Co4VZr (No. 191) by ML-r²SCAN → net magnetic moment 0.604 μB per atom
Co2WV (No. 123) by ML-r²SCAN → states at the Fermi level 0.665 per eV per atom
RbInGe2Bi4O12 (Pm) by ML-r2SCAN shifted to the HSE06 gap → estimated onset above band gap 0.390 eV
Ti3Mn4Fe4Ge9 (Amm2) by ML-r²SCAN → density 7.17 g/cm³
Y3CuAu3 (Imm2) by ML-r²SCAN → reflectance (450 nm) 44.1 %
AgTaS3 (Cmcm), V on Ta's site, in the growth that favours it most by ML-r2SCAN with HSE06 band edges (remark: further charges may be stable) → formation energy with Fermi level at valence band top (charge +2) 1.91 eV
Pt3CuAl36Ca4 (No. 194) by ML-r²SCAN → universal anisotropy index 0.186
BeSrS2 (No. 63) by ML-r2SCAN+rVV10 shifted to the HSE06 gap → direct absorption at 589 nm 0.0 per μm
HfCuN2 (No. 166) by ML-r²SCAN → mean longitudinal polar phonon 56.4 meV
NGa2In3 (C2/m) by ML-r²SCAN → width of hyperbolic range 0.000 eV
RhY6Te2 (No. 189) by ML-r2SCAN+rVV10 → states at the Fermi level 0.81 per eV per atom
NbAlPdAu (R-3m) by ML-r²SCAN → reflectance (550 nm) 52.0 %